Machine-learning estimates, not calculations

{"compound": "antiferrodistortive SrTiO3", "system": "N–Sc defect pair (N_i–Sc_Ti)", "method": "ML-estimated HSE06", "remark": "shallow levels aren't counted", "double donor level (2+/+) below E_c [eV]": 2.64}
{"compound": "rutile GeO2", "space_group": "P42/mnm", "system": "Hf on Ge's site next to Mo on Ge's site", "method": "surrogate HSE06", "remark": "shallow levels aren't counted", "donor level (+/0) below E_c [eV]": 0.81}
{"compound": "AlN", "system": "Sr–Be defect pair (Sr_Al–Be_Al)", "method": "estimated HSE06", "remark": "shallow levels aren't counted", "donor level (+/0) below E_c [eV]": 4.87}
{"compound": "α-quartz SiO2", "space_group": "P3221", "system": "Hf on Si's site next to interstitial Be", "method": "ML-estimated HSE06", "remark": "shallow levels aren't counted", "transition level (2+/0) below E_c [eV]": 3}
{"compound": "sapphire (Al2O3)", "system": "Na–Ti defect pair (Na_i–Ti_Al)", "method": "estimated HSE06", "remark": "shallow levels aren't counted", "double donor level (2+/+) below E_c [eV]": 4.52}
{"compound": "cubic CaF2", "system": "B–Al defect pair (B_Ca–Al_Ca)", "method": "surrogate HSE06", "remark": "shallow levels aren't counted", "double acceptor level (-/2-) below E_c [eV]": 0.67}
{"compound": "cubic ZnS", "system": "Ni–Li defect pair (Ni_i–Li_Zn)", "method": "ML-HSE06", "remark": "shallow levels aren't counted", "donor level (+/0) below E_c [eV]": 2.14}
{"compound": "rutile SnO2", "space_group": "P42/mnm", "system": "Zn–P defect pair (Zn_Sn–P_Sn)", "method": "surrogate HSE06", "remark": "shallow levels aren't counted", "double donor level (2+/+) below E_c [eV]": 2.66}
{"compound": "Ge", "system": "Cl–C defect pair (Cl_i–C_Ge)", "method": "estimated HSE06", "remark": "shallow levels aren't counted", "donor level (+/0) below E_c [eV]": 0.16}
{"compound": "Si2N2O", "space_group": "Cmc21", "system": "F on O's site next to Y on Si's site", "method": "surrogate HSE06", "remark": "shallow levels aren't counted", "donor level (+/0) below E_c [eV]": 6.02}
{"compound": "HfZrO4", "space_group": "Pc", "system": "Co–Ba defect pair (Co_i–Ba_Zr), ordered arrangement of the alloy atoms", "method": "ML-estimated HSE06", "remark": "shallow levels aren't counted", "triple acceptor level (2-/3-) below E_c [eV]": 0.47}
{"compound": "2H-MoS2", "space_group": "P63/mmc", "system": "Al on Mo's site next to interstitial Mo", "method": "surrogate HSE06", "remark": "shallow levels aren't counted", "acceptor level (0/-) below E_c [eV]": 0.87}